Approximate values: calculated results with some random noise added.

Going by approximate HSE06, the metastable charge-state transition level (2-/3-) under the CBM for Sn on Hf's site next to interstitial F in monoclinic HfO2 (P21/c) (remark: Sn_Hf–F_i can rearrange into a lower defect) should be about 1.54 eV.
The metastable charge-state transition level (2+/+) under the CBM obtained with approximate HSE06 for Ga_Mg–Sc_Mg in rock-salt MgO is about 1.12 eV.
The table lists the approximate HSE06 metastable charge-state transition level (+/0) under the CBM for C_O–Zr_Hf in o-HfO2 (Pca2_1) as 3.12 eV.
Question: For Ca_Y–Ca_Y in cubic Y2O3 (Ia-3), what is the metastable charge-state transition level (0/-) under the CBM in approximate HSE06? Answer: 5.07 eV.
The entry for Al_Zn–O_i in ZnGaInO4 (P2/m, atomically ordered alloy) records the approximate HSE06 metastable charge-state transition level (0/-) under the CBM as 1.07 eV.
Approximate HSE06 | P on Si's site next to interstitial H in HfSiO4 (I41/amd) (remark: the host may rearrange around P_Si–H_i(-6); some electrons of P_Si–H_i(-6) may be the host's own; P_Si–H_i(-6) may not be converged) | metastable charge-state transition level (5-/6-) under the CBM | about 1.2 eV
The approximate HSE06 data give the metastable charge-state transition level (0/-) under the CBM for Nb on Hf's site next to Sn on Hf's site in monoclinic HfO2 (P21/c) as about 0.9 eV.
Q: What is the approximate HSE06 metastable charge-state transition level (2+/+) under the CBM for P_Ge–P_Ge in α-quartz GeO2 (P3_121)? A: about 0.31 eV.
The approximate HSE06 value of the metastable charge-state transition level (0/-) under the CBM for Al on Si's site next to Al on Si's site in ZrSiO4 (I41/amd) is 4.60 eV.
Method: approximate HSE06; property: metastable charge-state transition level (3+/2+) under the CBM; structure: Ga on Sn's site next to N on O's site in rutile SnO2 (P42/mnm) (remark: Ga_Sn–N_O(+3) has rearranged away from the named sites); value: about 0.76 eV.
In the approximate HSE06 description of Li_Ga–P_N in wurtzite GaN (P6_3mc) (remark: Li_Ga–P_N(+4) can rearrange into a lower defect; Li_Ga–P_N(+4) has rearranged away from the named sites; Li_Ga–P_N can rearrange into a lower defect), the metastable charge-state transition level (4+/3+) under the CBM is about 1.54 eV.
The approximate HSE06 functional places the metastable charge-state transition level (+/0) under the CBM for La on Hf's site next to S on O's site in monoclinic HfO2 (P21/c) (remark: a level of La_Hf–S_O may be missing) at 3.16 eV.
We report the approximate HSE06 metastable charge-state transition level (3-/4-) under the CBM for v_Sc–H_i in cubic Sc2O3 (Ia-3) as 1.35 eV.
For the metastable charge-state transition level (+/0) under the CBM of Ca on Ga's site next to Ca on Ga's site in wurtzite GaN (P63mc) (remark: the host may rearrange around Ca_Ga–Ca_Ga(+1)), approximate HSE06 yields about 2.59 eV.
Property: metastable charge-state transition level (2+/+) under the CBM; system: C on O's site next to Cl on O's site in α-Al2O3 (R-3c); approximate HSE06 value: about 5.82 eV.
For the metastable charge-state transition level (2-/3-) under the CBM of N_O–v_Ga in ZnGaInO4 (P2/m, atomically ordered alloy), approximate HSE06 yields about 0.87 eV.
The metastable charge-state transition level (2+/+) under the CBM obtained with approximate HSE06 for O on As's site next to interstitial H in zinc-blende AlAs (F-43m) is 0.35 eV.
Approximate HSE06 metastable charge-state transition level (+/0) under the CBM for F on O's site next to Si on Zr's site in monoclinic ZrO2 (P21/c): 0.32 eV.
